Estimates, from a fitted model

Take the ML-estimated bulk modulus of C₂₀H₁₄KSe₁₀ to be 10.9 GPa.
ML-estimated volume per atom of SnP2H20N2O12F2 [P21/c] at 300 K: 9.4 Å³